ML estimates for possibly hypothetical materials.

[ML-DFT-r2SCAN] B dissolved in Co (hcp) at 550 K: GB segregation free energy = -1.32 eV